Estimates for ideal, clean interfaces

Sr4As2O(001) covered by LaMg3(100) by surrogate r2SCAN+rVV10 (remark: this method failed a lab check: work of separation) -> interfacial work of separation 0.9 J/m2
P-62m TaN(11-20) on P4/mmm Sr2Nb5O9(001) by surrogate r2SCAN+rVV10 -> interfacial work of separation 2.1 J/m2
KSnAs(10-10) covered by YCu5(0001) by surrogate r2SCAN+rVV10 (remark: this method failed a lab check: work of separation) -> interfacial work of separation 1.3 J/m2
Lu2Si2O7(110) covered by HfN(100) by surrogate r2SCAN+rVV10 (remark: this method failed a lab check: work of separation) -> interfacial work of separation 1.8 J/m2
interface between Rh(111) and ZrN(110) by surrogate r2SCAN+rVV10 (remark: this method has passed no lab check, and failed one on pairs that react) -> interfacial work of separation 4.1 J/m2
BiInO3(110) covered by RbI(100) by surrogate r2SCAN+rVV10 -> interfacial work of separation 0.4 J/m2
BaHBr(001) covered by ZrMo2(111) by surrogate r2SCAN+rVV10 (remark: this method failed a lab check: work of separation) -> interfacial work of separation 0.8 J/m2
AuI(001) covered by Nb4N5(100) by surrogate r2SCAN+rVV10 (remark: this method failed a lab check: work of separation) -> interfacial work of separation 0.9 J/m2
Fm-3m SrSe(100) on Pn-3m Cu2O(111) by surrogate r2SCAN+rVV10 -> interfacial work of separation 1.1 J/m2
AlGaN2(100) [wurtzite (11-20)] covered by LiPb(11-20) by surrogate r2SCAN+rVV10 (remark: this method failed a lab check: work of separation) -> interfacial work of separation 1.1 J/m2
MgO(100) covered by SrCuAs(0001) by surrogate r2SCAN+rVV10 -> interfacial work of separation 0.4 J/m2
F-43m SiGe(110) on P21/c Ca3WO6(001) by surrogate r2SCAN+rVV10 -> interfacial work of separation 1.4 J/m2
PbF2(111) covered by Li2CeP2(0001) by surrogate r2SCAN+rVV10 -> interfacial work of separation 1 J/m2
I4/mcm Ta2Ni(110) on P63/mmc Cd(0001) by surrogate r2SCAN+rVV10 -> interfacial work of separation 2.8 J/m2
Ba2In2O5(100) covered by ZnCr2O4(100) by surrogate r2SCAN+rVV10 -> interfacial work of separation 3.5 J/m2
NbBO4(110) covered by HoS(100) by surrogate r2SCAN+rVV10 (remark: this method failed a lab check: work of separation) -> interfacial work of separation 1.3 J/m2
NiSi(001) covered by WC(10-10) by surrogate r2SCAN+rVV10 -> interfacial work of separation 3.5 J/m2
ZrSi2(010) covered by ScGe(111) by surrogate r2SCAN+rVV10 -> interfacial work of separation 2.4 J/m2
Immm K2PtS2(011) on P212121 BaGeO3(001) by surrogate r2SCAN+rVV10 -> interfacial work of separation 0.7 J/m2
Pm-3m AuZn(111) on Pnma Sb2S3(100) by surrogate r2SCAN+rVV10 (remark: this method failed a lab check: work of separation) -> interfacial work of separation 0.6 J/m2
BaF2(111) covered by CaUO4(01-12) by surrogate r2SCAN+rVV10 -> interfacial work of separation 0.5 J/m2
Fd-3m YNi2(110) on Pm-3m ScAl3(111) by surrogate r2SCAN+rVV10 -> interfacial work of separation 3.5 J/m2
I4/m Ti4O5(100) on Cmmm Nb5B6(010) by surrogate r2SCAN+rVV10 -> interfacial work of separation 3.2 J/m2
AgAlTe2(103) covered by cubic GaN(111)A by surrogate r2SCAN+rVV10 -> interfacial work of separation 1.8 J/m2
MgCl2(0001) covered by AgInSe2(101) by surrogate r2SCAN+rVV10 -> interfacial work of separation 0.1 J/m2
I4/mmm MoSi2(001) on P4/mbm Hf3Si2(100) by surrogate r2SCAN+rVV10 -> interfacial work of separation 3.6 J/m2
Co2MnSn(100) covered by YGa2(0001) by surrogate r2SCAN+rVV10 -> interfacial work of separation 3.7 J/m2
LaRh2(110) covered by HfB12(100) by surrogate r2SCAN+rVV10 -> interfacial work of separation 3.8 J/m2
R-3m LiPb(10-11) on P63mc AlN(10-10) by surrogate r2SCAN+rVV10 (remark: this method failed a lab check: work of separation) -> interfacial work of separation 1.5 J/m2
LaCuO3(10-14) covered by Ru2Si(010) by surrogate r2SCAN+rVV10 -> interfacial work of separation 3.3 J/m2
TiN(001) on Ca-ended CaTiO3(010) (orthorhombic perovskite structure) by surrogate r2SCAN+rVV10 (remark: this method failed a lab check: a work of adhesion's change between two substrates) -> interfacial work of separation 1 J/m2
hexagonal GaN(11-20) covered by Rh(110) by surrogate r2SCAN+rVV10 (remark: this method failed a lab check: work of separation) -> interfacial work of separation 2.6 J/m2